Machine-learning estimates, not calculations

- zinc-blende SiGe, nearest-neighbor pair of phosphorus substituting for germanium and a gold atom occupying a silicon site, an ordered alloy: ML-predicted HSE06 (remark: shallow levels aren't counted) thermodynamic charge transition level (0/-1) from the valence band 0.61 eV
- α-quartz GeO2 in P3121, Al on Ge's site next to Mg on Ge's site: estimated HSE06 binding energy, neutral complex from neutral partners 1.34 eV
- beta-Ga2O3 in C2/m, interstitial Li atom as a nearest neighbour of the F_i defect: estimated HSE06 fixed-charge binding energy for F_i(0) + Li_i(+1) → F_i–Li_i(+1) 0.37 eV
- monoclinic ZrO2, Ca on Zr's site next to In on Zr's site: ML-HSE06 binding energy (Fermi level at mid-gap) -0.27 eV
- diamond, first-neighbour pair formed by one Na atom in an interstitial position and Be on the C sublattice: ML-predicted HSE06 defect-pair binding energy for Be_C(-2) + Na_i(+1) → Be_C–Na_i(-1) 3.11 eV
- zinc-blende GaAs, Co interstitial paired with a Li_i interstitial: ML-HSE06 fixed-charge binding energy (q = 0) -0.05 eV
- sinoite (Si2N2O), nearest-neighbor pair of a Mg_Si substitution and substitutional F on the N sublattice: estimated HSE06 binding energy in the neutral charge state 6.65 eV
- CaF2 in Fm-3m, complex of As substituting for F and Na in place of one Ca atom: ML-estimated HSE06 energy lowering upon pairing, As_F(+1) + Na_Ca(-1) → As_F–Na_Ca(0) 1.11 eV
- tetragonal SrTiO3, 1NN complex of an extra Cu atom between lattice sites with the P-on-Ti substitution: surrogate HSE06 (remark: shallow levels aren't counted) ε(+3/+2) above the valence band maximum 1.57 eV
- silicon, nearest-neighbour configuration of a single Ni interstitial and a single Au atom replacing Si: ML-predicted HSE06 (remark: shallow levels aren't counted) 0/-1 ionization level above the VBM 0.61 eV
- ZnO, vacancy-mediated Ge_Zn (V_Zn partner), q = 0, wurtzite: ML-estimated r2SCAN long-range migration barrier 1.62 eV
- wurtzite GaN, In_Ga-Te_N pair: ML-HSE06 complex binding energy with E_F at the conduction band's bottom -0.1 eV
- alpha-Al2O3 in R-3c, F_i-K_i pair: ML-estimated HSE06 pair binding energy (F_i(-1) + K_i(+1) → F_i–K_i(0)) 0.85 eV
- C-type Sc2O3, copper on the scandium site next to lanthanum in place of one scandium atom: ML-predicted HSE06 (remark: shallow levels aren't counted) -1/-2 transition level relative to the CBM (downward) 2.65 eV
- monoclinic HfO2, substitutional Lu on the Hf site directly beside the K interstitial: estimated HSE06 energy gain upon Lu_Hf(-1) + K_i(-1) → Lu_Hf–K_i(-2) 0.05 eV
- SiC in P63mc, migration of interstitial I, 4H, charge -1: ML-predicted r2SCAN migration barrier 2.05 eV
- 3C-GaP, Ga on P's site next to O on P's site: estimated HSE06 complex binding energy for total charge 0 0.73 eV
- hafnon, HfSiO4, Al occupying one Si site with As on the O sublattice as its nearest neighbour: ML-estimated HSE06 binding energy with the Fermi level at the conduction band's bottom -0.66 eV
- ZnTe in F-43m, mobile interstitial Mn carrying total charge +1, zinc-blende: ML-r2SCAN migration enthalpy 0.43 eV
- InGaZnO4 in P2/m, Zr-on-Ga substitution and As occupying one O site side by side, an ordered alloy: ML-HSE06 reaction energy gain for As_O(+3) + Zr_Ga(+1) → As_O–Zr_Ga(+4) -1.02 eV
- ZnSe in F-43m, mobile interstitial Lu [+3], zinc-blende: ML-estimated r2SCAN hopping barrier for long-range diffusion 1.32 eV
- GaSb in F-43m, Ca substituting Ga and migrating via a Ga vacancy in charge state -2, zinc-blende: ML-predicted r2SCAN migration barrier 2 eV
- Hf0.5Zr0.5O2 in hafnia's polar orthorhombic form, with Hf and Zr in alternate (001) planes, Na at a Zr site paired with Si at a Hf site: ML-predicted HSE06 charge-neutral pair binding energy 1.39 eV
- YOF in R-3m, migration of interstitial Lu, rhombohedral, charge +1: ML-r2SCAN kinetic barrier to long-range diffusion 1.76 eV
- germanium, first-neighbour pair formed by one Cr atom in an interstitial position and interstitial O: ML-predicted HSE06 energy lowering upon pairing, Cr_i(+1) + O_i(0) → Cr_i–O_i(+1) 0.55 eV
- beta-silicon nitride, complex of Br incorporated on the N sublattice and vanadium at an interstitial site: ML-predicted hybrid DFT (HSE06) (remark: shallow levels aren't counted) transition level above valence band (-1/-2) 5.43 eV
- alpha-quartz SiO2 in P3221, Ca on the Si sublattice in the first coordination shell of substitutional S on the O site: estimated HSE06 (remark: shallow levels aren't counted) ε(0/-1) above the valence band maximum 3.86 eV
- CdTe in F-43m, Si migration by the interstitial mechanism, zinc-blende, charge 0: estimated HSE06 migration enthalpy 0.53 eV
- bcc Nb, B_i: ML-r2SCAN hopping barrier for long-range diffusion 0.96 eV
- BAs in F-43m, Sr substituting B and migrating via a B vacancy with charge +2, zinc-blende: estimated r2SCAN rate-limiting migration barrier 3.65 eV
- wurtzite AlN in P63mc, Fe_Al-Cl_i pair: ML-estimated HSE06 (remark: shallow levels aren't counted) thermodynamic charge transition level (+1/0) from the valence band 2.4 eV
- α-SnO, 1NN complex of an extra Li atom between lattice sites with one Mn atom in an interstitial position: ML-estimated HSE06 energy released by the reaction Li_i(+1) + Mn_i(+2) → Li_i–Mn_i(+3) -0.24 eV